Surrogate-model predictions

Crystal & Theory & Remark & Work of separation [J/m²] \\
\hline
film of V3B2(110) (P4/mbm) on SrP(10-10) (P-62m) & ML-predicted r2SCAN+rVV10 & this method failed a lab check: work of separation & 2.85 \\